This document contains no calculations or measurements, only machine-learned estimates of what each named method would give. Some random noise has been added.

Estimated r2SCAN puts the film-substrate work of separation (including relaxation, with the impurity remaining on the surface where it is more stable) for TiN(001)/FeB-type TiB(210) with a sheet density of 1.0e15 S atoms per cm² between film and substrate (remark: not checked against measurements) at 0.6 J/m².
For the work of separation for TiN(001)/TiSi-ended Mn5Si3-type Ti5Si3(0001) with an amount of N equivalent to 0.43 ML between film and substrate (remark: not checked against measurements), the estimated r2SCAN value is 0.77 J/m².
For reference, the estimated r2SCAN+rVV10 work of separation for Ag(111)/α-MoB-type MoB(110) with 5.4 atoms/nm² of C between film and substrate (remark: this method has passed no lab check, and failed one on pairs that react) is about 1.83 J/m².
Note on a film of Sb(0001) on NiGe(011) (MnP structure) with 13.3 Cl atoms per square nanometre at the interface (remark: this method has passed no lab check, and failed one on pairs that react): relaxed adhesion energy (work per area to split the interface, minimized over which surface keeps the impurity) with estimated r2SCAN+rVV10 is about 1.0 J/m².
Entry for polar orthorhombic hafnia-type HfO2(100) coated with Rh(001), with Mg at an areal density of 6.9 nm^-2 at the boundary (remark: this method failed a lab check: a work of adhesion's change between two substrates): estimated r2SCAN+rVV10 work of adhesion (energy per area to part the interface into relaxed surfaces, leaving the impurity where the energy is lower) = 1.7 J/m2.
The estimated r2SCAN prediction for the relaxed adhesion energy (work per area to split the interface, minimized over which surface keeps the impurity) of the Sn(100)/Mo-ended cubic perovskite-type SrMoO3(001) junction incorporating Cl at a coverage of 0.60 ML (remark: not checked against measurements) is about 0.2 J/m2.
At the estimated r2SCAN level, the separation energy per unit area (after relaxation, impurity kept on the side that minimizes the energy) for AgMg(110) deposited over an amount of N equivalent to 2/3 ML on TiSi-ended Ti5Si3(10-11) (Mn5Si3 structure) (remark: not checked against measurements) is about 1.2 J/m2.
For Cu(111) on LiF(110) (rock salt structure) with 12.5 F atoms per square nanometre between them (remark: this method failed a lab check: a work of adhesion's change between two substrates), the film-substrate work of separation (including relaxation, with the impurity remaining on the surface where it is more stable) expected from estimated r2SCAN+rVV10 is 0.86 J/m2.
For reference, the estimated r2SCAN relaxed film-substrate work of separation for the V(110)/fluorite-type PbF2(111) junction incorporating 0.33 ML of S (remark: not checked against measurements) is 0.77 J/m².
With exchange and correlation described by estimated r2SCAN+rVV10, the work of separation (relaxed, with the impurity staying on whichever surface gives the lower energy) for Ru(0001)/B-ended VB2(0001) (aluminium diboride structure) with N at 7.4 atoms per nm² between film and substrate (remark: this method has passed no lab check, and failed one on pairs that react) is 2.8 J/m².
Density functional theory with estimated r2SCAN puts the work of separation after relaxation for the Zr(0001)-on-Ti-ended TiB2(0001) (aluminium diboride structure) interface carrying 1.9 atoms of N per square nanometre (remark: not checked against measurements) at about 4.2 J/m2.
Q: What is the estimated r2SCAN relaxed separation energy per unit area for RuAl(110) on WC-ended W2C(110) (ζ-Fe2N structure) with C at an areal density of 8.8 nm^-2 between them (remark: not checked against measurements)? A: 3.06 J/m2.
At the estimated r2SCAN+rVV10 level, the work of separation (relaxed separated slabs minus the joined interface, per unit area, with the impurity on its preferred side) for the W(110)/SrO-ended cubic perovskite-type SrTiO3(001) stack with 1/3 ML of Mg between the layers (remark: this method failed a lab check: a work of adhesion's change between two substrates) is 1.6 J/m².
For the Sn(100)/polar orthorhombic hafnia-type ZrO2(110) stack with an amount of C equivalent to 1/2 ML between the layers (remark: this method failed a lab check: a work of adhesion's change between two substrates), the estimated r2SCAN+rVV10 relaxed work of separation (cost per unit area of detaching the film, with the impurity on the more favourable face) is 0.6 J/m2.
Next is the Fe(110)/MnP-type NiGe(011) junction incorporating B at 0.26 monolayer coverage (remark: not checked against measurements), where estimated r2SCAN puts the separation energy per unit area (after relaxation, impurity kept on the side that minimizes the energy) at 3.0 J/m².
